Machine-learning estimates for materials that may not exist (not first-principles results)

LiHgOF (Pmma)
functional: ML-r2SCAN+rVV10
effective mass of holes: 1.65 m₀

orthorhombic HfV₃O₉ (hafnium vanadium oxide) (Ama2, no. 40)
functional: ML-r²SCAN
effective mass of holes: 8.9 m₀

pyrochlore Mn₂Tm₂O₇
functional: ML-r2SCAN+U
effective mass of holes: 2.00 m₀

orthorhombic BaGd₁₂YBeSbO₂₁ (P222, no. 16)
functional: ML-r²SCAN
effective mass of holes: 4.6 m₀

monoclinic ordered Mg₀.₅Zn₀.₅F₂ (P2₁/c, no. 14)
functional: ML-r²SCAN
effective mass of holes: 4.6 m₀

triclinic CaSb₁₅Y₁₂O₄₈ (P1, no. 1)
functional: ML-r²SCAN
effective mass of holes: 9.9 m₀

AgPdF3 (Immm)
functional: ML-r²SCAN
effective mass of holes: 1.84 m₀

triclinic SrMo₂O₄ (strontium molybdenum oxide) (P1̄, no. 2)
functional: ML-r2SCAN+U
effective mass of holes: 2.90 m₀

orthorhombic CdZn₂S₃ (cadmium zinc sulfide) (Fdd2, no. 43)
functional: ML-r2SCAN+rVV10
effective mass of holes: 0.97 m₀

triclinic K₃Ta₂AsSe₁₁ (P1̄, no. 2)
functional: ML-r2SCAN+rVV10
effective mass of holes: 4.0 m₀

triclinic C₁₉H₁₂N₂Se₂S (P1̄, no. 2)
functional: ML-r2SCAN+rVV10
effective mass of holes: 6.2 m₀

hexagonal La₃LuCdS₇ (lanthanum lutetium cadmium sulfide) (P6₃, no. 173)
functional: ML-r²SCAN
effective mass of holes: 1.31 m₀

monoclinic C₆H₁₆Cl₂N₂Pd (Cc, no. 9)
functional: ML-r2SCAN+rVV10
effective mass of holes: 18.3 m₀

rhombohedral RbTl₂Rh₃F₁₂ (rubidium thallium rhodium fluoride) (R3̄m, no. 166)
functional: ML-r²SCAN
effective mass of holes: 5.8 m₀

SiTeSe (P21/c)
functional: ML-r2SCAN+rVV10, without spin-orbit coupling, averaged at 300 K, over all directions
avg. m_h*: 1.46 m₀

rhombohedral FrTl(CrSe₄)₂ (R3̄, no. 148)
functional: ML-r²SCAN
effective mass of holes: 1.96 m₀

trigonal MgGa₂ICl₇ (P3m1, no. 156)
functional: ML-r2SCAN+rVV10
effective mass of holes: 4.8 m₀

orthorhombic Rb₃CuBr₅ (rubidium copper bromide) (Ibam, no. 72)
functional: ML-r2SCAN+rVV10
effective mass of holes: 3.5 m₀

KAgBr2 (P-4m2)
functional: ML-r2SCAN+rVV10
effective mass of holes: 1.21 m₀

orthorhombic BaVO₂(SeO₃)F (Pbca, no. 61)
functional: ML-r²SCAN
effective mass of holes: 5.6 m₀

hexagonal Sr₃In₆As₇P (P6₃mc, no. 186)
functional: ML-r2SCAN+rVV10
effective mass of holes: 0.46 m₀

Ba3YTi2O8 (P-1)
functional: ML-r2SCAN+U
effective mass of holes: 6.5 m₀

Sr3SiN3H (C2/c)
functional: ML-r²SCAN
effective mass of holes: 3.11 m₀

triclinic (C₄H₁₀O₂In)Cl·H₂O (P1, no. 1)
functional: ML-r2SCAN+rVV10
effective mass of holes: 8.4 m₀